Compound	Symmetry	System	Functional	Remark	Result
amorphous Ti12.6Si12.6Al9.8O65	-	-	ML-r²SCAN	a learned potential made the glass	formation energy E_f -3.00 eV atom⁻¹
BaSe (barium selenide)	Fm-3m, no. 225	substitutional Y on the Ba site (YBa), at the allowed chemical potentials that minimize its formation energy	ML-r²SCAN+rVV10 with HSE06 band edges	further charges may be stable	midgap formation energy -0.84 eV
BN(110) (zinc blende structure)–Co(0001) interface	-	-	ML-r²SCAN+rVV10 with HSE06 band edges	-	electron barrier height 3.02 eV
intermetallic Mg4NiRh3	R-3m, no. 166	(13-41) facet	ML-r²SCAN	-	E_ads(Cl) from r2SCAN -2.07 eV
Fm-3m Pt(100) on P63/mmc GaS(0001)	-	-	ML-r²SCAN+rVV10	this method failed a lab check	W_sep 1.03 J/m2
Ga3IrO6	R-3	(11-20) surface	ML-r²SCAN	-	IP 5.25 eV
amorphous Si24.3Sr11.2B1.9O62.6	-	-	ML-r²SCAN+rVV10	a learned potential made the glass	ΔEf -3.08 eV atom⁻¹
MgInMoO4 (magnesium indium molybdenum oxide)	Imma, no. 74	-	ML-r²SCAN+U	-	formation enthalpy -2.23 eV atom⁻¹
Hf2ZrIrN (hafnium zirconium iridium nitride)	Cmcm, no. 63	Ir_Hf–Hf_Ir double antisite, charge: 0	ML-r²SCAN	-	ΔE for site exchange of a nearby atom pair 4.34 eV
amorphous GeTeSe (atomic ratio Ge:Te:Se = 20:7:73)	-	-	ML-r²SCAN+D3	a learned potential made the glass	predicted E_gap (excl. tail states) 1.66 eV
AlHfBO5	P-1, no. 2	-	ML-r²SCAN	-	bulk modulus B0 221 GPa
KInTeS	P-1	-	ML-r²SCAN+rVV10	-	hole eff. mass 1.05 mₑ
Ca5TaN4F2	Amm2, no. 38	-	ML-r²SCAN	-	bulk modulus B0 77 GPa
intermetallic Sc4Ru3Pt	P4/mmm, no. 123	-	ML-r²SCAN	-	free-carrier plasma frequency 5.85 eV
WIr contact to InGaP2(001)	-	-	ML-r²SCAN	-	interface energy 0.87 J/m2
intermetallic Ca5Pt	Pnma, no. 62	(1 0 0) facet	ML-r²SCAN	-	work function φ 2.73 eV